Calculated results with some random noise added

monoclinic HfO2 [P21/c], Si on the Hf sublattice in the first coordination shell of an interstitial H atom by approximate HSE06 → binding energy (positive if they attract) (Fermi level at the host's own trapped hole's level) -0.1 eV
m-ZrO2, Ti on Zr's site next to interstitial F by approximate HSE06 (remark: the host may rearrange around Ti_Zr–F_i(0); Ti_Zr–F_i can rearrange into a lower defect; the host may rearrange around F_i(0); F_i can rearrange into a lower defect) → energy lowering upon pairing, Ti_Zr(0) + F_i(0) → Ti_Zr–F_i(0) -0.02 eV
zinc-blende GaAs, Cu on Ga's site next to Se on As's site by approximate HSE06 → association energy for Cu_Ga(-2) + Se_As(+1) → Cu_Ga–Se_As(-1) 0.44 eV
bulk 2H-MoS2, nearest-neighbour pair of an empty Mo lattice site and a vacancy left by a missing S atom by approximate HSE06 (remark: a lower state of v_Mo–v_S(-1) may be missing) → binding energy (attraction positive) for v_Mo(-1) + v_S(0) → v_Mo–v_S(-1) 1.67 eV
c-Si, complex of one C atom in place of a host Si atom and one Ga atom in place of a host Si atom at nearest-neighbour separation by approximate HSE06 → binding energy (positive if they attract) (Fermi level at mid-gap) 0.73 eV
InGaZnO4 [P2/m], 1NN complex of the N_O substitutional defect with Zn at a site normally held by Ga, an ordered alloy by approximate HSE06 → binding energy (positive if they attract) (between neutral defects) 0.88 eV
α-quartz SiO2 [P3221], nearest-neighbour configuration of Ga on the Si sublattice and C on the O sublattice by approximate HSE06 (remark: C_O–Ga_Si can rearrange into a lower defect) → binding energy for all-neutral constituents 2.52 eV
4H-SiC, P_C-V_C pair by approximate HSE06 → pair binding energy (P_C(+1) + v_C(+1) → P_C–v_C(+2)) 0.29 eV